ML-DFT-r2SCAN gives Ba3Sr2In2 [R3m] a formation energy from the elements of -0.37 eV/atom.

ML-DFT-r2SCAN gives monoclinic AlHf3O [Cm] a formation energy from the elements of -1.27 eV/atom.

ML-vdW-DF3-opt2 gives orthorhombic C2ReU [Pnma] a formation energy from the elements of -0.22 eV/atom.

ML-DFT-r2SCAN gives hexagonal Pd2Si3Zr3 [P-62m] a formation energy from the elements of -0.85 eV/atom.

ML-DFT-r2SCAN predicts that monoclinic Li2Se6UV2 [C2/m] has a formation energy from the elements of -1.28 eV/atom.

ML-DFT-r2SCAN gives orthorhombic AcAg2Br5 [Cmcm] a formation energy from the elements of -1.35 eV/atom.

ML-r²SCAN+rVV10 gives Ag3Ge2Bi3 [P4/mmm] a formation energy from the elements of 0.20 eV/atom.

ML-DFT-r2SCAN predicts that monoclinic Ca4InIr [C2/c] has a formation energy from the elements of -0.42 eV/atom.